Surrogate-model predictions.

[ML-r2SCAN+rVV10 with HSE06 band edges] YSi2 (10-10) (P6/mmm)/SiO2 (10-10) (P3221) contact (remark: this method failed a lab check): electron barrier = 3.25 eV
[ML-r2SCAN+rVV10 with HSE06 band edges] NiAl (110) (Pm-3m)/CuAlTe2 (110) (I-42d) contact (remark: this method failed a lab check): electron barrier = 1.22 eV
[ML-r2SCAN+rVV10 with HSE06 band edges] P4/mmm TiAlN2(001) [rock salt (100)] on P-1 Ca2V2O7(001) (remark: this method failed a lab check): electron barrier = 0.65 eV
[ML-r2SCAN+rVV10 with HSE06 band edges] Tc (10-10) (P63/mmc)/SrZrO3 (010) (Pnma) contact (remark: this method failed a lab check): electron barrier = 1.83 eV
[ML-r2SCAN+rVV10 with HSE06 band edges] BaMoO3 (110) (Pm-3m)/CuI (110) (F-43m) contact (remark: this method failed a lab check): electron barrier = 1.20 eV
[ML-r2SCAN+rVV10 with HSE06 band edges] NbAs (001) (I41md)/SrCaSn (001) (Pnma) contact (remark: this method failed a lab check): electron barrier = 0.37 eV
[ML-r2SCAN+rVV10 with HSE06 band edges] ZrRh3 (100) (Pm-3m)/Ca2Nb2O7 (110) (Fd-3m) contact (remark: this method failed a lab check): electron barrier = 0.57 eV
[ML-r2SCAN+rVV10 with HSE06 band edges] Ni3N (11-21) (P6322)/KAs (001) (P212121) contact (remark: this method failed a lab check): electron barrier = 0.66 eV
[ML-r2SCAN+rVV10 with HSE06 band edges] TiN (100) (Fm-3m)/CdS (0001)A (P63mc) contact (remark: this method failed a lab check): electron barrier = 0.00 eV
[ML-r2SCAN+rVV10 with HSE06 band edges] Bi (0001) (R-3m)/MgF2 (110) (P42/mnm) contact (remark: this method failed a lab check): electron barrier = 2.42 eV
[ML-r2SCAN+rVV10 with HSE06 band edges] Ag (100) (Fm-3m)/LaAsTe (101) (Pnma) contact (remark: this method failed a lab check): electron barrier = 0.11 eV
[ML-r2SCAN+rVV10 with HSE06 band edges] W2C (010) (Pbcn)/TiPtGe (110) (F-43m) contact (remark: this method failed a lab check): electron barrier = 0.96 eV
[ML-r2SCAN+rVV10 with HSE06 band edges] Cu2SnTe3 (010) (Imm2)/FeP2 (101) (Pnnm) contact (remark: this method failed a lab check): electron barrier = 0.82 eV
[ML-r2SCAN+rVV10 with HSE06 band edges] Cmcm V2B3(010) on I4/mmm Ca4P2O(001) (remark: this method failed a lab check): electron barrier = 0.08 eV
[ML-r2SCAN+rVV10 with HSE06 band edges] P4/mmm TiAl(001) on F-43m CuI(100) (remark: this method failed a lab check): electron barrier = 1.63 eV
[ML-r2SCAN+rVV10 with HSE06 band edges] Ni3Si (100) (Pm-3m)/Ba2OTe (001) (P4/nmm) contact (remark: this method failed a lab check): electron barrier = 0.19 eV
[ML-r2SCAN+rVV10 with HSE06 band edges] ScSe (100) (Fm-3m)/ZnS (100) (F-43m) contact (remark: this method failed a lab check): electron barrier = 0.68 eV
[ML-r2SCAN+rVV10 with HSE06 band edges] Pm-3m TmIn3(110) on Fm-3m SrO(100) (remark: this method failed a lab check; 4f levels left out): electron barrier = 0.60 eV
[ML-r2SCAN+rVV10 with HSE06 band edges] Rh2P (100) (Fm-3m)/InGaO3 (11-20) (P63/mmc) contact (remark: this method failed a lab check): electron barrier = 0.42 eV
[ML-r2SCAN+rVV10 with HSE06 band edges] ScAl3 (100) (Pm-3m)/CaWO4 (101) (I41/a) contact (remark: this method failed a lab check): electron barrier = 0.68 eV
[ML-r2SCAN+rVV10 with HSE06 band edges] Rh2P (111) (Fm-3m)/BiNbO4 (100) (Pnna) contact, coincidence cell 2 (remark: this method failed a lab check): electron barrier = 1.37 eV
[ML-r2SCAN+rVV10 with HSE06 band edges] TiIr3 (100) (Pm-3m)/La2Pd2O5 (110) (P42/m) contact (remark: this method failed a lab check): electron barrier = 0.82 eV
[ML-r2SCAN+rVV10 with HSE06 band edges] Fm-3m Ir(100) on P-1 HfZrO4(101) [baddeleyite (-101)] (remark: this method failed a lab check): electron barrier = 2.41 eV
[ML-r2SCAN+rVV10 with HSE06 band edges] Ni3Sn4 (100) (C2/m)/Dy2O3 (110) (Ia-3) contact (remark: this method failed a lab check; 4f levels left out): electron barrier = 1.97 eV